Rough figures, taken from calculations and perturbed at random

[approximate HSE06] 3C-SiC [F-43m], C on Si's site next to P on Si's site: binding energy of the complex (Fermi level in the middle of the gap, energy cost of separating the pair) = 0.21 eV
[approximate HSE06] wurtzite aluminium nitride, Ge replacing Al paired with B replacing Al (Ge_Al–B_Al): binding energy of the complex (Fermi level in the middle of the gap, energy cost of separating the pair) = 0.01 eV
[approximate HSE06] monoclinic HfO2 [P21/c], Ti on Hf's site next to Y on Hf's site: binding energy of the complex ((Ti_Hf-Y_Hf)^{-} formed from Ti_Hf^{0} + Y_Hf^{-}, energy cost of separating the pair) = 0.25 eV
[approximate HSE06] θ-aluminum(III) oxide [C2/m, no. 12], Si replacing Al paired with Mg replacing Al (Si_Al–Mg_Al): binding energy of the complex ((Mg_Al-Si_Al)^{0} formed from Mg_Al^{-} + Si_Al^{+}, energy cost of separating the pair) = 0.55 eV